Estimated by a model fitted to DFT

According to ML-predicted HSE06, an empty Hf lattice site in the first coordination shell of a vacancy on the Hf sublattice in HfO2 (Pca21) (remark: shallow levels aren't counted) has a thermodynamic charge transition level (0/-1) from the valence band of 1.62 eV.
At the ML-HSE06 level, F substituting for C in the first coordination shell of one Ni atom in an interstitial position in 4H-SiC (remark: shallow levels aren't counted) shows a E(+3/+2) − E_VBM of 0.73 eV.
At the ML-HSE06 level, a nearest-neighbor pair of a Sr atom occupying an Al site and C substituting for N in wurtzite AlN (P63mc) (remark: shallow levels aren't counted) shows a +2/0 level, VBM-referenced of 1.13 eV.
At the ML-HSE06 level, Re at a site normally held by Ga as a nearest neighbour of the Mg-on-Ga substitution in wurtzite GaN (remark: shallow levels aren't counted) shows a (0/-1) level measured from the valence band maximum of 2.99 eV.
According to ML-estimated HSE06, I occupying one O site and Ta at a site normally held by Al side by side in θ-Al2O3 (remark: shallow levels aren't counted) has a transition level above valence band (+1/-1) of 5.69 eV.
According to ML-HSE06, the 1NN complex of Al substituting for Zr with one Mn atom in an interstitial position in m-ZrO2 (remark: shallow levels aren't counted) has a E(0/-1) − E_VBM of 3.95 eV.